# A fitted model's guesses

Calculations on the (1-10) surface plane of Ga6Mg3O2N2Se6F2 [P-1, triclinic] with ML-r²SCAN+rVV10 yield an IP of 5.9 eV.
With ML-r²SCAN+D4, we obtain for the (113) surface plane of Pb3MgS4 [P4/mmm, tetragonal] an IP of 4.6 eV.
Calculations on the (011) surface plane of MgFeB14 [Imma, orthorhombic] with ML-r2SCAN yield an IP of 4.6 eV.
Calculations on the (113) surface plane of Mn4As2HBr [P-4m2, tetragonal] with ML-r2SCAN yield an IP of 4.8 eV.